Rough figures, taken from calculations and perturbed at random

compound, space group, case, theory, (-1/-2) defect level above the top of the valence band [eV]
monoclinic HfO2, P21/c, Mg on Hf's site next to W on Hf's site, approximate hybrid DFT (HSE06), 4.66